crystal, symmetry, method, long-wavelength birefringence
orthorhombic Dy3Se2Cl5, No. 62, ML-r²SCAN shifted to the HSE06 gap, 0.078